Surrogate-model predictions

Formula	Space group	System	Theory	Remark	Result
corundum (aluminum(III) oxide)	-	lutetium substituting for aluminum adjacent to titanium substituting for aluminum	surrogate HSE06 hybrid DFT	shallow levels aren't counted	transition level above valence band (+1/0) 4.11 eV
rutile GeO2	P42/mnm	Ta on Ge's site next to a vacancy of O	ML-predicted HSE06 hybrid DFT	shallow levels aren't counted	transition level above valence band (+1/0) 3.66 eV
MgO	Fm-3m	N on O's site next to S on O's site	ML-estimated HSE06 hybrid DFT	shallow levels aren't counted	transition level above valence band (0/-1) 2.74 eV
rhombohedral lanthanum aluminium oxide	-	boron substituting for lanthanum adjacent to a chromium interstitial defect	ML-estimated HSE06 hybrid DFT	-	binding energy (positive if they attract) (B_La(0) + Cr_i(+4) → B_La–Cr_i(+4)) 2.18 eV
A-lanthanum sesquioxide	-	cadmium substituting for lanthanum adjacent to a lanthanum vacancy	ML-HSE06 hybrid DFT	-	binding energy (positive if they attract) (Cd_La(-1) + v_La(-3) → Cd_La–v_La(-4)) -0.14 eV
orthorhombic disilicon dinitride oxide	-	migration of the platinum interstitial, +2 charge state	ML-r2SCAN meta-GGA	-	migration barrier 0.86 eV
monoclinic HfO2	P21/c	Nb on Hf's site next to interstitial Li	surrogate HSE06 hybrid DFT	-	binding energy (positive if they attract) (Nb_Hf(0) + Li_i(+1) → Nb_Hf–Li_i(+1)) 0.18 eV
3C-carborundum	-	silver substituting for carbon adjacent to sulfur substituting for carbon	ML-HSE06 hybrid DFT	-	binding energy (positive if they attract) (between neutral defects) 3.09 eV